Estimates, from a fitted model

ML-estimated Young's modulus [GPa]
zirconium thallium oxide (Zr5Tl4O12) (C2/c), 100
intermetallic Er2Al, 80
intermetallic Ta0.54Fe0.27Co0.03Al0.16, 250
Cu2Ga0.02Ge0.98Se3, 58
NdN0.97S0.03, 210
intermetallic Zr2Ni0.95Fe0.05, 72
Ti3Al1.1C0.54N1.26, 300
LiCd, 41
samarium barium gallium oxide (Sm2BaGa2O7) (I4/mmm), 200
Mo5GeB2, 360
SiPd2Pt5, 180
tantalum tin carbide (Ta2SnC), 220
Ba0.9La0.1B6, 290
Nb2.31Co0.69, 220
ytterbium niobium oxide (Yb3NbO7) (Fm-3m), 200
intermetallic Pt2.35Rh1.65, 270
Nb5.3Co7.7, 230
niobium germanide (Nb2.7Ge1.3), 260
BaCuSb, 76
Zr0.25Ti0.75C0.94, 430
intermetallic Gd2.32CoMg2.68, 60
K3Nb2H3N2, 52
intermetallic Mn2.76Nb0.24, 200
Tm3.57Ni2In2.43, 100